Task: estimate the ML-r²SCAN+rVV10 result for Ba2Be3Bi4P2Au3 (space group P-4, tetragonal).
Answer: root-mean-square Fermi velocity 5.82 ×10⁵ m/s

Q: What does ML-r2SCAN give for Sc3Nb2TiC6 (space group C2/m)?
A: The electronic density of states at the Fermi level N(EF) is 0.255 per eV per atom.